| Compound | Space group | System | Theory | Remark | ε(0/1+) − Ev [eV] |
|---|---|---|---|---|---|
| cubic Sc₂MgSe₄ | Fd3̄m | Zr-for-Sc substitution | ML-DD-RSH-CAM | further charges may be stable | 2.10 |